Estimates, from a fitted model

Columns: ML-estimated band gap [eV]; ML-estimated highest phonon frequency [cm⁻¹]
CaCdNi2S4 is 0.9 350
Fe2GeS4 is 1.0 420
LiCuHgSiS4 is 2.2 560
Zn₄GeS₆ is 3.1 400
NaLiZnSe2 is 2.7 360
PdSO is 1.3 740
KP₃PbO₉ is 4.8 1200
S₀.₉₇Se₀.₀₃ [No. 152] is 2.7 500
As₅ISe₇ is 1.7 270
KLiEu₆Ge₃Se₁₃ is 1.8 300
Al₁.₉₁Cr₀.₀₉Te₃ is 1.6 380
K₁.₉₂Cs₀.₀₈PdCl₄ is 1.9 340
Mg₀.₂₄Hg₀.₇₆S is 1.5 350
Li₀.₂₂K₀.₇₈AlTe₂ is 2.4 370
Sr₀.₈₅K₂Ba₀.₁₅Nb₂O₇ [No. 139] is 3.4 820
K2Pt0.95Ni0.05I6 is 1.3 200